Output of a DFT surrogate for known or invented materials

We ran ML-r²SCAN+rVV10 on Fm3̄m tantalum carbide (100) deposited on R3̄m SnSb₂Te₄(0001) (remark: this method failed a lab check) and found that its W_sep is 0.64 J m-2.
We ran ML-HSE06 on Cs₃RbCa₄Ga₄F₂₄ (P1̄, #2) and found that its predicted band gap Eg is 8.39 eV.
When VNi3P3 (P21/c) is calculated with ML-HSE06, the predicted band gap Eg is 0.00 eV.
We ran ML-r2SCAN on Zn₂VO₄(110) surface (Imma, #74) and found that its specific surface energy is 0.97 J m-2.
When an iron substitutional on magnesium in magnesium germanium nitride (Pna2₁, #33) is calculated with ML-r²SCAN with HSE06 band edges (remark: further charges may be stable), the (0/+1) defect level above the top of the valence band is 2.17 eV.
When In on Mg's site in MgGeO3 (C2/c) (in the growth that favours it most) is calculated with ML-r²SCAN with HSE06 band edges (remark: further charges may be stable), the E_form (EF at midgap) is -0.42 eV.
When glassy FeTaB (atomic ratio Fe:Ta:B = 57:26:17) is calculated with ML-r2SCAN (remark: a learned potential made the glass), the formation energy per atom (E_form) is 0.03 eV per atom.
We ran ML-r2SCAN on Zr₂VMn₃(101̄1) surface (P6₃/mmc, #194) and found that its work function is 3.47 eV.
When Pa₂Ta₆Ti₃NbGe₈(101̄2) surface (P3m1, #156) is calculated with ML-r2SCAN, the work function is 3.93 eV.
We ran ML-r²SCAN+U and HSE06 on TiUS₄ (R32, #155) and found that its optical dielectric constant is 9.2.
We ran ML-DD-RSH-CAM on antisite magnesium on the yttrium sublattice in Y₂MgGeO₆ (R3̄, #148) (remark: further charges may be stable) and found that its (0/+1) defect level above the top of the valence band is 1.35 eV.
When BaLaW4 (P6/mmm) is calculated with ML-r2SCAN, the bulk elastic modulus is 83 GPa.
When K₃Sc₃NpTe₈ (R3̄m, #166) is calculated with ML-r²SCAN+rVV10, the bulk elastic modulus is 29.3 GPa.
We ran ML-r2SCAN on Ca₃Zn₄Te₈W₂SeO₃₀ (C222, #21) (for T = 300 K) and found that its κL (isotopically pure) is 1.10 W/m-K.
We ran ML-r²SCAN with HSE06's shift on amorphous Si57Ge32Fe11 oxide (remark: a learned potential made the glass; this method failed a lab check) and found that its predicted Tauc band gap is 5.42 eV.
We ran ML-r²SCAN with HSE06 band edges on cadmium on a gallium nitride (0001̄) substrate (remark: this method failed a lab check) and found that its n-type Schottky barrier height is 2.14 eV.
When a titanium(0001) contact to ML zirconium diselenide is calculated with ML-r²SCAN+rVV10 with HSE06 band edges (remark: this method failed a lab check), the n-type Schottky barrier height is 0.43 eV.
We ran ML-HSE06 with spin–orbit coupling on AlSb₀.₅As₀.₅/Al₀.₂₅In₀.₇₅Sb on a (001) GaSb substrate (remark: this method failed a lab check) and found that its conduction band offset (In₀.₇₅Al₀.₂₅Sb relative to AlAs₀.₅Sb₀.₅) is 0.03 eV.
When Ga₂SiO₃ (Cmc2₁, #36) is calculated with ML-r2SCAN, the formation energy is -1.95 eV per atom.
When Sc₄La₅C₁₈ (P4/mmm, #123) is calculated with ML-r2SCAN, the bulk elastic modulus is 113 GPa.
When gadolinium orthothiophosphate (P4₁, #76) (for T = 300 K) is calculated with ML-r²SCAN+rVV10, the κL (isotopically pure) is 1.59 W/m-K.
We ran ML-r2SCAN on Ba₈La₁₅CrO₃₂(022̄1) surface (R3̄m, #166) and found that its valence band maximum below the vacuum level is 3.00 eV.
We ran ML-r²SCAN+rVV10 on Rb₂SiTe₂Se (P1̄, #2) and found that its valence-band hole effective mass is 2.23 mₑ.
We ran ML-r²SCAN+rVV10 on Cu2SnTaTe5 (P1) and found that its predicted band gap Eg is 0.00 eV.